ML-r2SCAN gives SrCa2Cu2Y2 [#166] a Young's modulus E of 26.8 GPa.
ML-r2SCAN gives TlTa3O8 [#72] an estimated volume deformation potential of the minimum direct band gap of 1.09 eV.
ML-r2SCAN+rVV10 gives Li3RhPt4 [#144] a D(E_F) of 0.535 per eV per atom.
ML-r2SCAN gives Ba3CdIn2Se4S4 [#8] a Young's modulus E of 45.2 GPa.